Approximate values: calculated results with some random noise added.

Property: conduction band offset (Si0.75Ge0.25 less Si); system: the interface between the Si$_{0.75}$Ge$_{0.25}$ film and the Si(001) substrate (remark: the alloy is an ordered stand-in); approximate r2SCAN meta-GGA value: about 0.0 eV.
For the conduction band offset (Si0.5Ge0.5 less Ge) for the interface of Si0.5Ge0.5 on Ge(001) (remark: the alloy is an ordered stand-in), the approximate HSE06 hybrid DFT value is about -0.2 eV.
Result for the interface of germanium grown on (111) silicon, approximate r2SCAN meta-GGA level, conduction band offset (Ge less Si): 0.3 eV.
With approximate r2SCAN meta-GGA, the conduction band offset (Al0.25Ga0.75N less GaN) for the Al$_{0.25}$Ga$_{0.75}$N/GaN(0001) interface is about 0.48 eV.
If approximate r2SCAN meta-GGA is used for the InAs/GaSb(001) interface, the resulting conduction band offset (InAs less GaSb) is -0.72 eV.
Checked the approximate r2SCAN meta-GGA conduction band offset (Si0.5Ge0.5 less Si) for the interface between the Si$_{0.5}$Ge$_{0.5}$ film and the Si(110) substrate (remark: the alloy is an ordered stand-in) and got about -0.2 eV.
The conduction band offset (Si0.5Ge0.5 less Ge) for the interface between the Si$_{0.5}$Ge$_{0.5}$ film and the Ge(001) substrate (remark: the alloy is an ordered stand-in), according to approximate HSE06 hybrid DFT, is -0.28 eV.
Approximate r2SCAN meta-GGA puts the conduction band offset (Ge less Si0.25Ge0.75) for the interface of Ge on Si0.25Ge0.75(001) (remark: the alloy is an ordered stand-in) at about -0.02 eV.
Here the conduction band offset (In0.5Al0.5As less In0.5Ga0.5As) for the In$_{0.5}$Al$_{0.5}$As/In$_{0.5}$Ga$_{0.5}$As(001) interface is given by approximate r2SCAN meta-GGA as 0.7 eV.
